Surrogate-model predictions

hexagonal ZrNi3 (10-10) on a tetragonal MgGeP2 (110) substrate was studied in ML-predicted r²SCAN+rVV10 (remark: this method failed a lab check: work of separation), where its work of separation W_sep equals 3.09 J/m².

Within ML-predicted r²SCAN+rVV10, cubic Nb3Al2C (100) on a cubic Bi2Ir2O7 (100) substrate is found to have a work of separation W_sep of 4.79 J/m².

Within ML-predicted r²SCAN+rVV10, tetragonal Ti5Se4 (110) on an orthorhombic LaLuO3 (100) substrate (remark: this method failed a lab check: work of separation) is found to have a work of separation W_sep of 1.3 J/m².

Within ML-predicted r²SCAN+rVV10, P42/mnm TiO2(110) on Fmmm Cs2P3(111) is found to have a work of separation W_sep of 0.61 J/m².

Within ML-predicted r²SCAN+rVV10, cubic LiGa (110) on an orthorhombic Ni2Si (001) substrate is found to have a work of separation W_sep of 2.57 J/m².

Within ML-predicted r²SCAN+rVV10, Fe(110) on N-ended TaN(10−12) (tungsten carbide structure) (remark: this method has passed no lab check, and failed one on pairs that react) is found to have a work of separation W_sep of 3.15 J/m².

Within ML-predicted r²SCAN+rVV10, R-3m RbHoO2(0001) on P4/nmm LaOBr(001) is found to have a work of separation W_sep of 0.19 J/m².

Within ML-predicted r²SCAN+rVV10, tetragonal Nb5Si3 (100) on an orthorhombic TiGe2 (111) substrate is found to have a work of separation W_sep of 3.48 J/m².

tetragonal W2B (101) on a hexagonal Hf (0001) substrate was studied in ML-predicted r²SCAN+rVV10, where its work of separation W_sep equals 5.36 J/m².

Within ML-predicted r²SCAN+rVV10, I4/mmm In(110) on P4/mmm CuAu(001) is found to have a work of separation W_sep of 2.41 J/m².

Within ML-predicted r²SCAN+rVV10, cubic Th (110) on an orthorhombic SrCO3 (001) substrate (remark: this method failed a lab check: work of separation) is found to have a work of separation W_sep of 1.31 J/m².

cubic V3Ge (111) on a hexagonal Tl (10-10) substrate was studied in ML-predicted r²SCAN+rVV10, where its work of separation W_sep equals 2.11 J/m².